Learned estimates of DFT results for real and hypothetical materials (not calculations)

At the ML-r2SCAN level, Ta3Pd8Sn5 (Cmmm) shows a G of 37.2 GPa.
According to ML-r²SCAN+rVV10, AuAl2RhTe5 (Cmc21) has an E_f of -0.39 eV/atom.